Machine-learning estimates, not calculations

When a ZrSe₃(001)/CaWO₄(001) junction is calculated with ML-estimated r²SCAN+rVV10, the work of separation (WoS) is 0.3 J/m2. When a Gd₂BiO₂(101)/TiGa₃(112) junction is calculated with ML-estimated r²SCAN+rVV10, the work of separation (WoS) is 1.4 J/m2. We ran ML-estimated r²SCAN+rVV10 on Cmcm BaPd(010) on Ibam SiS2(010) (remark: this method failed a lab check: work of separation) and found that its work of separation (WoS) is 0.3 J/m2. When a V₂GaC(0001)/Ca₂SnO₄(010) junction is calculated with ML-estimated r²SCAN+rVV10 (remark: this method failed a lab check: work of separation), the work of separation (WoS) is 4.2 J/m2. When a Ti₃Se₄(112̄0)/PtGe(001) junction is calculated with ML-estimated r²SCAN+rVV10, the work of separation (WoS) is 0.9 J/m2. When a ZnAl₂S₄(110)/SrF₂(110) junction is calculated with ML-estimated r²SCAN+rVV10, the work of separation (WoS) is 0.8 J/m2. When a ScAlN₂(010) [wurtzite (10-10)]/cubic C(111) junction is calculated with ML-estimated r²SCAN+rVV10, the work of separation (WoS) is 3.5 J/m2. We ran ML-estimated r²SCAN+rVV10 on a Cu₂ZnGeSe₄(101)/ZnSiO₃(110) junction and found that its work of separation (WoS) is 0.7 J/m2. When an IrO₂(110)/LaRh(001) junction is calculated with ML-estimated r²SCAN+rVV10, the work of separation (WoS) is 3.3 J/m2. We ran ML-estimated r²SCAN+rVV10 on P-4m2 InGaAs2(100) [zincblende (110)] on Pbcn Rh2S3(010) and found that its work of separation (WoS) is 1.4 J/m2. We ran ML-estimated r²SCAN+rVV10 on CuAu(101) on X1 oxyorthosilicate-structured La₂SiO₅(100) (remark: this method failed a lab check: a work of adhesion's change between two substrates) and found that its interfacial cleavage energy is 0.9 J/m2. We ran ML-estimated r²SCAN+rVV10 on I-4 Zr3Te(110) on Pnma ZrPtGe(100) and found that its work of separation (WoS) is 4.1 J/m2.